Values estimated by a neural network for possibly hypothetical materials.

ML-r2SCAN+rVV10 with HSE06 band edges run on Sn2CaAs2 (space group P42mc, #105), interstitial hydrogen (H_i), at the chemical potential limit most favorable to the defect (remark: further charges may be stable) finished: formation energy in the +1 charge state with the Fermi level at the valence band maximum = 1.4 eV
ML-r2SCAN with HSE06 band edges run on BaTe4O9 (space group C2/c, #15), fluorine atom occupying an oxygen lattice site (F_O), at the chemical potential limit most favorable to the defect (remark: further charges may be stable) finished: formation energy in the +1 charge state with the Fermi level at the valence band maximum = -1.5 eV